Estimated by a model fitted to DFT

When CuMnAs(001) [P4/nmm] grown on Ir<sub>3</sub>Ge<sub>7</sub>(100) [Im-3m] is calculated with ML-r²SCAN+rVV10, the interface separation energy is 2.63 J m⁻².

We ran ML-r²SCAN+rVV10 on Pnna BiNbO4(110) on P63mc ZnO(10-10) and found that its interface separation energy is 0.92 J m⁻².

We ran ML-r²SCAN+rVV10 on MoGe<sub>2</sub>(100) [Pnma] grown on TaB(010) [Cmcm] and found that its interface separation energy is 4.12 J m⁻².

We ran ML-r²SCAN+rVV10 on TiB<sub>2</sub>(10-12) [P6/mmm] grown on Li<sub>3</sub>NbO<sub>4</sub>(100) [I-43m] (remark: this method failed a lab check: work of separation) and found that its interface separation energy is 1.88 J m⁻².

We ran ML-r²SCAN+rVV10 on Fm-3m LaSe(100) on Imm2 Cu2GeTe3(010) and found that its interface separation energy is 1.03 J m⁻².

When Ba<sub>2</sub>Nb<sub>5</sub>O<sub>9</sub>(001) [P4/mmm] grown on CuGaO<sub>2</sub>(01-12) [R-3m] is calculated with ML-r²SCAN+rVV10 (remark: this method failed a lab check: work of separation), the interface separation energy is 1.34 J m⁻².

We ran ML-r²SCAN+rVV10 on the K-terminated KMgF<sub>3</sub>(001)/Hf(0001) interface (remark: this method failed a lab check: a work of adhesion's change between two substrates) and found that its work of interfacial separation per unit area is 0.56 J m⁻².

When Pnma Ni3B(011) on P63/mmc Ru(10-11) is calculated with ML-r²SCAN+rVV10, the interface separation energy is 4.77 J m⁻².

We ran ML-r²SCAN+rVV10 on VIr<sub>3</sub>(110) [Pm-3m] grown on Au(111) [Fm-3m] and found that its interface separation energy is 3.21 J m⁻².

When Pm-3m LaMg(110) on Fm-3m Al(111) is calculated with ML-r²SCAN+rVV10, the interface separation energy is 2.06 J m⁻².

We ran ML-r²SCAN+rVV10 on TlInS<sub>2</sub>(10-12) [P6<sub>3</sub>/mmc] grown on Si<sub>3</sub>N<sub>4</sub>(10-10) [P31c] and found that its interface separation energy is 1.24 J m⁻².

We ran ML-r²SCAN+rVV10 on Al(100) [Fm-3m] grown on Zn<sub>2</sub>V<sub>2</sub>O<sub>7</sub>(110) [C2/m] (remark: this method failed a lab check: work of separation) and found that its interface separation energy is 1.23 J m⁻².

When Au(111) [Fm-3m] grown on Ba<sub>2</sub>CaWO<sub>6</sub>(101) [I4/m] is calculated with ML-r²SCAN+rVV10 (remark: this method failed a lab check: work of separation), the interface separation energy is 0.68 J m⁻².

We ran ML-r²SCAN+rVV10 on WC(10-10) [P-6m2] grown on ScF<sub>3</sub>(100) [Pm-3m] (remark: this method failed a lab check: work of separation) and found that its interface separation energy is 0.45 J m⁻².

We ran ML-r²SCAN+rVV10 on Pd<sub>7</sub>Se<sub>4</sub>(100) [P2<sub>1</sub>2<sub>1</sub>2] grown on WO<sub>3</sub>(001) [P4/nmm] (remark: this method failed a lab check: work of separation) and found that its interface separation energy is 0.65 J m⁻².

When NaTmS<sub>2</sub>(10-14) [R-3m] grown on SnO(001) [P4/nmm] is calculated with ML-r²SCAN+rVV10, the interface separation energy is 0.5 J m⁻².